Estimates for ideal, clean interfaces

Q: What does ML-predicted r2SCAN+rVV10 give for TiGe₂(111) on FePt(001)?
A: The work of separation is 3.6 J/m².

Task: estimate the ML-predicted r2SCAN+rVV10 result for CuAu(101) on Ti-ended PbTiO3(100) (tetragonal perovskite structure) (remark: this method failed a lab check: a work of adhesion's change between two substrates).
Answer: work of separation 1 J/m²

Q: What does ML-predicted r2SCAN+rVV10 give for Gd₂BiO₂(001) on MgAl₂C₂(101̄1) (remark: this method failed a lab check: work of separation)?
A: The work of separation is 1.4 J/m².

Q: What does ML-predicted r2SCAN+rVV10 give for P212121 GeF2(100) on R-3m RbSmSe2(10-14)?
A: The work of separation is 0.5 J/m².

Task: estimate the ML-predicted r2SCAN+rVV10 result for GeSe(100) on KMgH₃(110).
Answer: work of separation 0.4 J/m²

Q: What does ML-predicted r2SCAN+rVV10 give for TiSb₂(101) on Ca₄As₂O(001) (remark: this method failed a lab check: work of separation)?
A: The work of separation is 0.9 J/m².

Q: What does ML-predicted r2SCAN+rVV10 give for V₂AlC(0001) on Ti₈C₅(011̄2)?
A: The work of separation is 4.1 J/m².

Task: estimate the ML-predicted r2SCAN+rVV10 result for Pnma Pd3B(001) on P21/c MoO2(100).
Answer: work of separation 1.5 J/m²

Task: estimate the ML-predicted r2SCAN+rVV10 result for P6/mmm MgB2(10-10) on P-3m1 HfTe2(0001).
Answer: work of separation 1 J/m²

Task: estimate the ML-predicted r2SCAN+rVV10 result for SiO₂(001) [I4̄2d] on SiS₂(010).
Answer: work of separation 0.5 J/m²

Q: What does ML-predicted r2SCAN+rVV10 give for NbP(101) on MgAu(100)?
A: The work of separation is 2.4 J/m².

Task: estimate the ML-predicted r2SCAN+rVV10 result for Pnma SrY2O4(100) on Pna21 ZnCl2(110).
Answer: work of separation 0.7 J/m²

Task: estimate the ML-predicted r2SCAN+rVV10 result for Se(101̄0) on TeO₂(101).
Answer: work of separation 0.3 J/m²

Q: What does ML-predicted r2SCAN+rVV10 give for VTc(111) on hexagonal C(0001)?
A: The work of separation is 1.4 J/m².

Q: What does ML-predicted r2SCAN+rVV10 give for the Ce(001)–delafossite-structured PtCoO₂(011̄2) interface (remark: this method has passed no lab check, and failed one on pairs that react)?
A: The work of separation is 3.9 J/m².

Q: What does ML-predicted r2SCAN+rVV10 give for F-43m InP(110) on P21/m TiS3(10-1)?
A: The work of separation is 0.5 J/m².